A fitted model's guesses:

According to ML-r2SCAN meta-GGA, CuGa2Si2N5 in Cmc21, No. 36 has an average electron effective mass of 0.36 m_0. According to ML-r2SCAN meta-GGA, V2FePdSn2 in I-42d, No. 122 has an average electron effective mass of 1.09 m_0. According to ML-r2SCAN+U, Li6Mn2S2O3F3 in C2/m, No. 12 has an average electron effective mass of 1.97 m_0. According to ML-r2SCAN+rVV10, K2SnSe2S in C2/m, No. 12 has an average electron effective mass of 0.48 m_0. According to ML-r2SCAN meta-GGA, Rb3CdH5 in I4/mcm, No. 140 has an average electron effective mass of 0.85 m_0. According to ML-r2SCAN meta-GGA, WO2(SeO3) in P-1 has an average electron effective mass of 1.37 m_0. At the ML-r2SCAN+rVV10 level, RbSmSe2 in R3m, No. 160 shows an average electron effective mass of 0.53 m_0. According to ML-r2SCAN+U, Ca2NiAsO6 in C2/m, No. 12 has an average electron effective mass of 2.75 m_0. According to ML-r2SCAN meta-GGA, Ag2Ni3F8 in C2/m, No. 12 has an average electron effective mass of 0.55 m_0. According to ML-r2SCAN+rVV10, WMo3Se4S4 in P-6m2, No. 187 has an average electron effective mass of 0.59 m_0. At the ML-r2SCAN+U+rVV10 level, CsCo2RhCl8 in R-3, No. 148 shows an average electron effective mass of 14.8 m_0. At the ML-r2SCAN+rVV10 level, C9H10Cl2Ru2 in P-1, No. 2 shows an average electron effective mass of 6.1 m_0. At the ML-r2SCAN meta-GGA level, AgBOF2 in P21/c, No. 14 shows an average electron effective mass of 0.67 m_0. At the ML-r2SCAN meta-GGA level, Zn3Rh2SnO8 in C2/m shows an average electron effective mass of 0.44 m_0. At the ML-r2SCAN meta-GGA level, La4Y2O9 in P21/c, No. 14 shows an average electron effective mass of 0.99 m_0. At the ML-r2SCAN meta-GGA level, BeRuNOF5 in P-1, No. 2 shows an average electron effective mass of 24.5 m_0. At the ML-HSE06 with spin-orbit coupling where it matters, over all directions level, InCaSbO in P-1, No. 2 (carriers: both) shows an average electron effective mass of 0.32 m_0. At the ML-r2SCAN+rVV10 level, Ac4La2Al2Tl6SiTe13 in C2/m, No. 12 shows an average electron effective mass of 0.59 m_0. According to ML-r2SCAN meta-GGA, KGd(NH2)4 in P3 has an average electron effective mass of 0.51 m_0. According to ML-r2SCAN+rVV10, without spin-orbit coupling, over all directions, Pb3CrO6 in I-4 has an average electron effective mass of 2.9 m_0. At the ML-r2SCAN meta-GGA level, SiGe3N4O2 in Ima2, No. 46 shows an average electron effective mass of 0.40 m_0. At the ML-r2SCAN+rVV10 level, SrIn2SnCl6 in R3, No. 146 shows an average electron effective mass of 1.17 m_0. At the ML-r2SCAN+rVV10 level, H13C14SeN3O4 in C2/c, No. 15 shows an average electron effective mass of 6.4 m_0. According to ML-r2SCAN+rVV10, CsLiUS3 in Cmcm, No. 63 has an average electron effective mass of 5.8 m_0.